Surrogate-model predictions

Imm2 Cu2GeTe3(121)/Pm-3m Pd3Sn(111); surrogate r2SCAN+rVV10; work of separation (WoS): 1.47 J m-2
Fm-3m Na2O(110)/P63/mmc MoS2(0001); surrogate r2SCAN+rVV10; work of separation (WoS): 0.42 J m-2
Fm-3m HoAs(100)/Fm-3m Al(111); surrogate r2SCAN+rVV10; work of separation (WoS): 1.17 J m-2
R-3m Sr3V2O8(01-12)/Fm-3m ZrO2(111); surrogate r2SCAN+rVV10; work of separation (WoS): 0.93 J m-2
Pm-3m VIr3(100)/P42/mnm TiO2(110); surrogate r2SCAN+rVV10 (remark: this method failed a lab check: work of separation); work of separation (WoS): 2.2 J m-2
I4/mcm Ta2B(101)/I41md NbP(001); surrogate r2SCAN+rVV10; work of separation (WoS): 4.61 J m-2
Pm-3m NbIr3(110)/Fm-3m Al(111); surrogate r2SCAN+rVV10; work of separation (WoS): 5.33 J m-2
Fm-3m Al(110) on P4132 Nb3Al2C(110); surrogate r2SCAN+rVV10; work of separation (WoS): 3.24 J m-2
Fd-3m YRh2(110)/Pmc21 AlGaN2(100) [wurtzite (11-20)]; surrogate r2SCAN+rVV10 (remark: this method failed a lab check: work of separation); work of separation (WoS): 2.41 J m-2
I41/amd YSi2(101)/C2/m NbSb2(10-1); surrogate r2SCAN+rVV10; work of separation (WoS): 1.54 J m-2
P4mm PbTiO3(100)/P-3m1 SrZn2As2(10-11); surrogate r2SCAN+rVV10; work of separation (WoS): 1.22 J m-2
Pnnm Ti2Se(110) on Im-3m Nb(110); surrogate r2SCAN+rVV10; work of separation (WoS): 3.49 J m-2